Learned estimates of DFT results for materials that may not exist.

Ca(111) on LiF(110) (rock salt structure) | ML-r2SCAN+rVV10 with HSE06 band edges | n-type SBH: 3.9 eV
Nb(110)/corundum-structured In2O3(11−20) | ML-r2SCAN+rVV10 with HSE06 band edges | n-type SBH: -0.7 eV
CoAl(110)/Nb2O5(100) | ML-r2SCAN+rVV10 with HSE06 band edges | n-type SBH: 0.5 eV
Mg(0001)/β-silicon nitride-structured Si3N4(10−10) | ML-r2SCAN+rVV10 with HSE06 band edges | n-type SBH: 3.1 eV
NiAl(110)/BaO(110) | ML-r2SCAN+rVV10 with HSE06 band edges | n-type SBH: 0.3 eV
Bi(0001)/LaAlO3(10−10) | ML-r2SCAN+rVV10 with HSE06 band edges | n-type SBH: 2.0 eV
Ir(001)/GaN(11−20) | ML-r2SCAN+rVV10 with HSE06 band edges | n-type SBH: 1.5 eV
Rh(111)/LaGaO3(100) | ML-r2SCAN+rVV10 with HSE06 band edges | n-type SBH: 2.4 eV
Pt(111)/ThO2(110) | ML-r2SCAN+rVV10 with HSE06 band edges | n-type SBH: 4.0 eV
Sc(0001)/SrHfO3(001) | ML-r2SCAN+rVV10 with HSE06 band edges | n-type SBH: 0.8 eV
Au(111)/BaWO4(001) | ML-r2SCAN+rVV10 with HSE06 band edges | n-type SBH: 3.0 eV
Au(111)/KMgF3(110) | ML-r2SCAN+rVV10 with HSE06 band edges | n-type SBH: 4.3 eV